Machine-learning estimates for known or invented materials.

formula  theory  electron Schottky barrier [eV]
Na (110) on top of BiOCl (001)  ML-r2SCAN+rVV10 with HSE06 band edges  -0.38
Ag(111) on AlN(10−10) (wurtzite structure)  ML-r2SCAN+rVV10 with HSE06 band edges  3.18
Hf (0001) on top of corundum-structured In₂O₃ (0001)  ML-r2SCAN+rVV10 with HSE06 band edges  -0.68
Bi (0001) on top of BaWO₄ (101)  ML-r2SCAN+rVV10 with HSE06 band edges  3.30
Co (0001) on top of Y₂Si₂O₇ (111)  ML-r2SCAN+rVV10 with HSE06 band edges  2.46
La (111) on top of SrMoO₄ (112)  ML-r2SCAN+rVV10 with HSE06 band edges  0.57
Co (0001) on top of LaScO₃ (001)  ML-r2SCAN+rVV10 with HSE06 band edges  2.25
Sb (0001) on top of BaWO₄ (001)  ML-r2SCAN+rVV10 with HSE06 band edges  2.57
CuZn (110) on top of MgO (001)  ML-r2SCAN+rVV10 with HSE06 band edges  3.98
Pb (111) on top of KTaO₃ (110)  ML-r2SCAN+rVV10 with HSE06 band edges  -0.48
Au (111) on top of Y₂O₃ (110)  ML-r2SCAN+rVV10 with HSE06 band edges  3.31
K(110) on ZrO2(210) (polar orthorhombic hafnia structure)  ML-r2SCAN+rVV10 with HSE06 band edges  0.80
CoAl (110) on top of PbO (001)  ML-r2SCAN+rVV10 with HSE06 band edges  0.76
La (111) on top of MgAl₂O₄ (001)  ML-r2SCAN+rVV10 with HSE06 band edges  1.95
Mo (110) on top of InTaO₄ (1̄11)  ML-r2SCAN+rVV10 with HSE06 band edges  1.57
AgMg (110) on top of CaSnO₃ (001)  ML-r2SCAN+rVV10 with HSE06 band edges  0.38